According to ML-r²SCAN+U, the (-111) surface plane of nickel oxide Ni7O8 [#2] has a surface formation energy of 1.05 J m⁻².
According to ML-r²SCAN, the (101) surface plane of Zn-Ni-Bi compound ZnNiBi2 [#122] has a surface formation energy of 0.53 J m⁻².